Surrogate-model predictions

4H-SiC (P63mc), N on Si's site next to O on C's site by surrogate HSE06 hybrid DFT (remark: shallow levels aren't counted) => (1+/0) CTL above the VBM 2.76 eV